Neural-network predictions for possibly hypothetical materials (not simulated directly)

We ran ML-r2SCAN+U and HSE06 on BaGe₄O₉ (space group C2, no. 5) and found that its total (electronic + ionic) dielectric constant is 11. We ran ML-r2SCAN meta-GGA on La₃Si/amorphous Al₂O₃ (remark: a learned potential made the glass; this method failed a lab check) and found that its EWF is 3.3 eV.